Surrogate-model predictions (not first-principles results).

NiAl(110) on CaWO4(001) (scheelite structure)
functional: ML-r²SCAN+rVV10
remark: this method failed a lab check
adhesion energy W_ad (capped at twice the metal's surface energy): 0.54 J/m2